Estimates, from a fitted model

# ML-estimated volume per atom [Å³]; ML-estimated bulk modulus K [GPa]; ML-estimated melting point [K]
Zn2HoB2ClO6: 12.6 97 1487
NaLi0.9Cs0.1Yb2F8: 12.6 68 1292
H4C6BrIO: 14.6 10.4 514
Ce2Cs6Te18Cd3Bi6: 39 20.0 1022
CuSe8W6: 20 66 1541
NNbSi (P4/nmm): 11.8 246 2138
Rb4Na2PdW2O9: 17.5 42.6 1155
MnF4: 12.4 19.3 527
Cu2IrBrO4: 13.9 91 1134
SbS: 25 26.8 866
BaC10: 11.2 120 2373
BaGeAs2O8: 13.9 63 1384
P3Si4: 19.0 62 1320
ScCo5: 12.9 150 1630
GaMgTaO5: 11.9 145 1866
Sr11Mg3O8 (P21/c): 25 47.4 1480
CaCrPbF7: 13.7 61 1195
NaC4RbF9: 14.0 14.5 425
TbRhIn4.85Zn0.15: 22 79 1352
CdGeTeO6: 11.8 131 1443
Ta2GeO7: 12.6 142 1813
Cs4Na2H4WS8: 27 13.5 710
LiH5C2O3F2 (Pbca): 9.3 14.7 367
P2WO8: 13.1 46.3 1135